ML estimates for known or invented materials (not calculations):

ML-HSE06 run on Cs2NaFeF6 (space group I4/mmm) finished: electronic dielectric constant = 2.29